Machine-learning estimates, not calculations

film of SmRh(110) [Pm-3m] on Fe4N(100) [Pm-3m] by estimated r²SCAN+rVV10 => work per unit area to separate the interface into two free surfaces 3.3 J/m²
film of Sb(01-15) [R-3m] on FeAl6(001) [Cmcm] by estimated r²SCAN+rVV10 => work per unit area to separate the interface into two free surfaces 1.3 J/m²